ML estimates for possibly hypothetical materials (not calculations):

Calculations on KTa0.75Nb0.25O3/CaTiO3 on LaScO3(001) with an ML model of a dielectric-dependent hybrid+SOC (remark: this method failed a lab check) yield a valence-band offset (first layer minus the second layer) of -0.1 eV.
With ML-r²SCAN, we obtain for V4Y3O12 in P21, No. 4 a modulus of rigidity (G) of 88 GPa.
With ML-r²SCAN, we obtain for PtMnSc2Ge2 in Ibam, No. 72 a modulus of rigidity (G) of 61 GPa.
Calculations on single-layer MoSSe (S side down) on a ZrSiTe electrode with ML-r2SCAN+rVV10 with HSE06 band edges (remark: this method failed a lab check) yield a Schottky barrier to the conduction band of 0.6 eV.
With ML-r²SCAN, we obtain for NaCaB5O9 in R3m (at 300 K) an isotopically pure lattice thermal conductivity of 2.0 W/mK.
With ML-r²SCAN, we obtain for dilute-limit Sr incorporation in Ir in Fm-3m, No. 225 a dissolution energy from the elemental solute of 3.5 eV.
Calculations on KSrGeNbO6 in F-43m, No. 216 with ML-r²SCAN yield an electron band mass of 1.8 mₑ.
With ML-r2SCAN+rVV10, we obtain for LaSrTlBr6 in P-31c, No. 163 a valence-band hole effective mass of 1.0 mₑ.
With ML-r2SCAN+rVV10, we obtain for monolayer WSSe (Se side down) on NiTe2 an energy per unit area to separate the interface into unrelaxed slabs of 0.3 J/m2.
Calculations on cubic TiN(100)/orthorhombic Cs2S3(010) with ML-r2SCAN+rVV10 with HSE06 band edges (remark: this method failed a lab check) yield a Schottky barrier to the conduction band of 0.3 eV.
With ML-HSE06+SOC, we obtain for the Al0.75Ga0.25As0.5625Sb0.4375–AlGaAs (Al fraction 0.125) heterointerface, strained to InP (110) (remark: this method failed a lab check) a conduction-band offset (second layer minus the first layer) of -0.8 eV.
Calculations on orthorhombic YGe3(010) grown on monoclinic HgCdO2(100) with ML-r2SCAN+rVV10 (remark: this method failed a lab check) yield a W_sep of 3.3 J/m2.
Calculations on TaTi2HfN4 (114) in P2/m, No. 10 with ML-r²SCAN yield an electron work function of 2.6 eV.
With ML-r²SCAN, we obtain for Si2Ge6O (112) in I4/mmm, No. 139 an electron work function of 4.8 eV.
Calculations on MoBi2O6 in P212121, No. 19 with ML-r2SCAN, quasi-harmonic to first order yield an average linear CTE at 300 K (r2SCAN) of 13 ppm/K.
With ML-r²SCAN, we obtain for Co2CrMo in P4/mmm, No. 123 a bare plasma frequency ωpl of 5.3 eV.
With ML-HSE06+SOC, we obtain for In0.625Ga0.375P/In0.1875Ga0.8125As on GaAs(001) (remark: this method failed a lab check) a conduction-band offset (second layer minus the first layer) of -0.2 eV.
With ML-r2SCAN+rVV10, we obtain for amorphous As18S77Te5 (remark: a learned potential made the glass) a modulus of elasticity of 12 GPa.
Calculations on NiCdCa5Se7 in R3m, No. 160 with ML-r²SCAN yield a clamped-ion permittivity ε∞ computed with the r2SCAN functional of 6.3.
With ML-r2SCAN+rVV10, we obtain for a neutral N vacancy in La3MoN5 in I4/mcm (N-rich) a defect formation enthalpy ΔHf of 2.0 eV.
With ML-r2SCAN+rVV10, we obtain for W(110) on an Y-terminated YB2(0001) substrate (remark: this method failed a lab check) a W_sep of 3.6 J/m2.
With ML-r2SCAN+rVV10, we obtain for orthorhombic CoB(001) grown on cubic SiC2N4(111) (remark: this method failed a lab check) a W_sep of 1.4 J/m2.
With ML-HSE, we obtain for a substitutional O impurity at the As site (O_As) in GeSi2As3 in C2/m, No. 12 (remark: further charges may be stable) a (0/+1) defect level above the top of the valence band of 0.3 eV.
With ML-r2SCAN with HSE06 band edges, we obtain for a substitutional C impurity at the P site (C_P) in AlIn3P4 in P-43m, No. 215 (remark: further charges may be stable) an acceptor ionization energy (-1/0) of 0.1 eV.